Approximate values: calculated results with some random noise added.

Checked the approximate HSE06 + spin-orbit coupling change in electron Schottky barrier height for Se_Ge on the film side of the a-Ti$_{0.50}$(Si,Ge)0.50/Si$_{0.5}$Ge$_{0.5}$ contact (wide sample 3, site 3, neighbors: 4 Ti + 3 Si) and got about -0.09 eV.
In the case of As migration by the interstitial mechanism in La2O3 (P-3m1, hexagonal, charge -1) (remark: The lowest form's or the saddle's largest moves, in the smaller cell and then in HSE06, add up to over 0.8 Å, so HSE06's value is less sure), the migration barrier in the (0 0 1) plane from approximate DFT (r2SCAN) is 0.12 eV.
For reference, the approximate PBE0 ε(0/2-) − E$_{v}$ for F on O's site next to La on Zr's site in monoclinic ZrO2 (P21/c) (remark: at or just beyond a band edge in HSE06) is about 6.0 eV.
Applied to a N–N defect pair (NO–NO) in α-Al$_{2}$O$_{3}$ (R$\bar{3}$c, no. 167), approximate hybrid DFT (HSE06) gives the ε(2+/+) − E$_{v}$ as about 2.4 eV.
The short answer is that the approximate HSE06 + spin-orbit coupling conduction band step from GaAs to In$_{0.125}$Ga$_{0.875}$As$_{0.25}$P$_{0.75}$ for GaAs/In0.125Ga0.875As0.25P0.75 on GaAs(110) is about 0.2 eV.
As for germanium sitting on gallium or indium sites where the In$_{0.5}$Ga$_{0.5}$As layer meets the underlying InP(001) (1.43×10¹⁴ atoms/cm²), the impurity segregation energy (interface minus bulk In$_{0.5}$Ga$_{0.5}$As) with approximate hybrid DFT (HSE06) comes out at 0.0 eV.
Modelling a S–Zr defect pair (SO–ZrSi) in quartz (SiO$_{2}$) (P3$_{2}$21, no. 154) with approximate DFT (r2SCAN), one finds that the ε(0/-) − E$_{v}$ is about 6.2 eV.
Estimated energy of segregation from the germanium interior to the interface for interstitial Cl at the Si$_{0.5}$Ge$_{0.5}$/Ge(001) interface (0.78×10¹⁴ atoms/cm²) (remark: the alloy is an ordered stand-in) (approximate DFT (r2SCAN)): about -0.3 eV.
Method: approximate HSE06 + spin-orbit coupling; property: valence band step from In$_{0.0625}$Al$_{0.25}$Ga$_{0.6875}$Sb to InAs$_{0.625}$Sb$_{0.375}$; structure: the InSb$_{0.375}$As$_{0.625}$/In$_{0.0625}$Al$_{0.25}$Ga$_{0.6875}$Sb heterojunction, strained to GaSb (001) (remark: a layer has next to no gap); value: about 0.0 eV.
Method: approximate hybrid DFT (HSE06); property: impurity segregation energy (interface minus bulk Al$_{0.25}$Ga$_{0.75}$N); structure: Te in place of N at the interface of Al0.25Ga0.75N on GaN(0001) (2.85×10¹⁴ per cm²); value: about -0.15 eV.
Turning to a C–vacancy defect pair (CO–VO) in HfZrO$_{4}$ (Pc, no. 7, ordered alloy) (remark: the host may rearrange around C_O–v_O(+8); C_O–v_O(+8) may not be converged; the host may rearrange around C_O–v_O(+6); C_O–v_O(+6) may not be converged), the approximate hybrid DFT (HSE06) E$_{c}$ − ε(8+/6+) amounts to about 3.31 eV.
For interstitial C (C$_{\mathrm{i}}$) diffusion in β-Ga$_{2}$O$_{3}$ (C2/m, no. 12, charge state +4), the upper bound on the 3D migration barrier at the approximate DFT (r2SCAN) level of theory is 1.90 eV.
Using approximate r2SCAN (VASP, relaxed), we find that the change in electron Schottky barrier height for P substituting for Si in atomic layer 2 of the interface between amorphous Ti$_{0.33}$Si$_{0.67}$ and Si (site 4, coordinated by 1 Ti and 4 Si, sample 2) is -0.2 eV.
